Estimates, from a fitted model

compound | ML-estimated lattice constant c [Å]
Ti4.6074Mo0.4006Si2.352Al0.64 (space group P63/mcm) is 5.5
Nb3Pd8 (space group R-3m) is 10.6
tetragonal Ca₄FeSeO₈ (space group I4/mmm) is 14.1
LiDyS2 (space group R-3m) is 18.5
rhombohedral Ca₉Sr₆O₁₂S₄Mg₄ (space group R3m) is 15.8
AuAl3Ru2 (space group P4/mmm) is 7.4
Ta3RhSe6 (space group P6322) is 12.3
hexagonal TbNiCoSi₃ (space group P6₃/mmc) is 9.7
trigonal La₅Zr₄S₁₅ (space group P3̄c1) is 11.4
Nb5Co4Si4 (space group I4/m) is 3.91
hexagonal Ca₃FeIr₂O₉ (space group P6₃/mmc) is 10.0
tetragonal LiDy₂Si₂ (space group P4/mbm) is 4.41
Na2BaV4O12 (space group P4/nbm) is 7.7
tetragonal TmLiO₄ (space group I4₁/amd) is 8.2
rhombohedral Sc₆NO₁₂ (space group R3̄) is 9.9
tetragonal Cs₂As₄Mn₃O₁₄ (space group P4/n) is 10.7
hexagonal Mg₃YAs₃ (space group P6₃/mmc) is 14.6
Li0.06Ag0.94InSe2 (space group I-42d) is 12.7
hexagonal LaSbCu₂ (space group P6₃/mmc) is 10.1
tetragonal FeGe₂Pd₂ (space group I4/mmm) is 7.1
tetragonal K₂FeCu₃Se₄ (space group I4/mmm) is 14.0
tetragonal ErBr₄Al₈ (space group I4/mmm) is 22.3
tetragonal BaCo₄B₄ (space group P4₂/n) is 5.1
tetragonal Mn₄W (space group I4/m) is 4.41